Machine-learning estimates, not calculations

estimated r2SCAN+rVV10 predicts that Au (111) on top of VSi$_2$ (11$\bar{2}$1) (remark: this method has passed no lab check, and failed one on pairs that react) has an interface separation energy of 2.6 J/m².
estimated r2SCAN+rVV10 gives Zr (0001) on top of Zr-terminated CaZrO$_3$ (010) (remark: this method failed a lab check: a work of adhesion's change between two substrates) an interface separation energy of 2.1 J/m².
estimated r2SCAN+rVV10 gives tetragonal Mn$_3$Ga (001)/cubic YH$_2$ (110) a work of separation per unit area of 2 J/m².
estimated r2SCAN+rVV10 gives orthorhombic Ni$_2$Si (101)/yellow TlI (010) (remark: this method failed a lab check: work of separation) a work of separation per unit area of 0.9 J/m².
estimated r2SCAN+rVV10 predicts that orthorhombic Pd$_2$B (101)/cubic Laves phase ZrW$_2$ (100) has a work of separation per unit area of 4.6 J/m².
estimated r2SCAN+rVV10 predicts that cubic ZrN (100)/tetragonal Mn$_2$Au (001) has a work of separation per unit area of 3.5 J/m².
estimated r2SCAN+rVV10 predicts that tetragonal InGaSb$_2$ (100) [zincblende (110)]/trigonal MgCl$_2$ (0001) has a work of separation per unit area of 0.2 J/m².
estimated r2SCAN+rVV10 predicts that FeB-type TiB (001)/inverse perovskite Ti$_3$InN (100) has a work of separation per unit area of 6.2 J/m².
estimated r2SCAN+rVV10 predicts that cubic Cu$_3$Au (110)/trigonal SrZn$_2$As$_2$ (0001) (remark: this method failed a lab check: work of separation) has a work of separation per unit area of 2.1 J/m².
estimated r2SCAN+rVV10 predicts that Fm-3m La(111) on Pm-3m ScAl3(110) has a work of separation per unit area of 2.3 J/m².
estimated r2SCAN+rVV10 gives I4/mmm VNi3(101) on Fm-3m NiSi2(111) a work of separation per unit area of 4.7 J/m².
estimated r2SCAN+rVV10 gives delafossite PtCoO$_2$ (0001)/orthorhombic Cu$_2$SnTe$_3$ (010) a work of separation per unit area of 3 J/m².
estimated r2SCAN+rVV10 gives hexagonal Pt$_2$Ge (10$\bar{1}$0)/tetragonal Sr$_4$As$_2$O (001) (remark: this method failed a lab check: work of separation) a work of separation per unit area of 1.9 J/m².
estimated r2SCAN+rVV10 predicts that P63/mmc CrSb(0001) on P63/mmc Zn(0001) has a work of separation per unit area of 1.6 J/m².
estimated r2SCAN+rVV10 predicts that hexagonal Mg (10$\bar{1}$0)/scheelite-type CaZnF$_4$ (001) (remark: this method failed a lab check: work of separation) has a work of separation per unit area of 0.8 J/m².
estimated r2SCAN+rVV10 gives rhombohedral BiI$_3$ (01$\bar{1}$2)/tetragonal RbAgO (110) a work of separation per unit area of 0.3 J/m².